Estimates from a network trained on simulations for materials that may not exist.

crystal  space group  method  ħω_p [eV]
Ti6Fe5Co  Cmmm  ML-DFT (r2SCAN)  4.00
La8BiSb4Te3Pt4  P4mm  ML-DFT (r2SCAN)  2.54